Rough figures, taken from calculations and perturbed at random

approximate HSE06 predicts that a C_Al substitution paired with Zn in place of one Al atom in alpha-Al2O3 (R-3c) has a defect-pair binding energy for C_Al(-1) + Zn_Al(-1) → C_Al–Zn_Al(-2) of 0.44 eV.